Estimates for ideal, clean interfaces

At the estimated r2SCAN+rVV10 level, Cr(100) with a Ti(10-10) overlayer shows a work of separation per unit area of 3.61 J/m^2. At the estimated r2SCAN+rVV10 level, Hf3Si2(110) with a ScPt3(111) overlayer shows a work of separation per unit area of 4.63 J/m^2. According to estimated r2SCAN+rVV10, Cmcm TlI(010) on P-31m CaSb2O6(10-11) has a work of separation per unit area of 0.42 J/m^2. At the estimated r2SCAN+rVV10 level, AgScO2(01-12) with an AlTaO4(010) overlayer shows a work of separation per unit area of 1.54 J/m^2.